- amorphous Ti68Hf32 oxide: ML-DFT-r2SCAN (remark: a learned potential made the glass) static dielectric constant ε$_{0}$ 26.3
- amorphous Cr53Al47 oxide: ML-DFT-r2SCAN (remark: a learned potential made the glass) static dielectric constant ε$_{0}$ 10.0
- amorphous Si62Sr38 oxide: ML-DFT-r2SCAN (remark: a learned potential made the glass) static dielectric constant ε$_{0}$ 7.8
- amorphous Sb29Ge32Ta24In15: ML-DFT-r2SCAN (remark: a learned potential made the glass) static dielectric constant ε$_{0}$ 26.2
- amorphous Sn$_{0.83}$In$_{0.12}$Ga$_{0.05}$O$_{1.92}$: ML-DFT-r2SCAN (remark: a learned potential made the glass) static dielectric constant ε$_{0}$ 14.7
- amorphous Sb$_{11}$Se$_{52}$Te$_{37}$: ML-DFT-r2SCAN (remark: a learned potential made the glass) static dielectric constant ε$_{0}$ 26.6
- amorphous Ge70Y21Al9 oxide: ML-DFT-r2SCAN (remark: a learned potential made the glass) static dielectric constant ε$_{0}$ 9.7
- amorphous W$_{0.7}$Sc$_{0.3}$O$_{2.55}$: ML-DFT-r2SCAN (remark: a learned potential made the glass) static dielectric constant ε$_{0}$ 11.2
- amorphous Zn80Ge14In6 oxide: ML-DFT-r2SCAN (remark: a learned potential made the glass) static dielectric constant ε$_{0}$ 12.1
- amorphous Ge$_{17}$S$_{38}$Sn$_{17}$Te$_{28}$: ML-DFT-r2SCAN (remark: a learned potential made the glass) static dielectric constant ε$_{0}$ 21.0
- amorphous Hf76Lu15Al9 oxynitride with 50% N: ML-DFT-r2SCAN (remark: a learned potential made the glass) static dielectric constant ε$_{0}$ 22.6
- amorphous SnSiO$_{x}$N$_{y}$ (Sn:Si = 68:32, O:N = 92:8): ML-DFT-r2SCAN (remark: a learned potential made the glass) static dielectric constant ε$_{0}$ 11.9
- amorphous Ge$_{0.51}$Si$_{0.49}$O$_{2}$: ML-DFT-r2SCAN (remark: a learned potential made the glass) static dielectric constant ε$_{0}$ 4.62
- amorphous La$_{0.95}$Lu$_{0.05}$O$_{1.5}$: ML-DFT-r2SCAN (remark: a learned potential made the glass) static dielectric constant ε$_{0}$ 26.0
- amorphous AlSiBO$_{x}$N$_{y}$ (Al:Si:B = 35:35:30, O:N = 66:34): ML-DFT-r2SCAN (remark: a learned potential made the glass) static dielectric constant ε$_{0}$ 6.43
- amorphous Ge28Sn36S36: ML-DFT-r2SCAN (remark: a learned potential made the glass) static dielectric constant ε$_{0}$ 29.5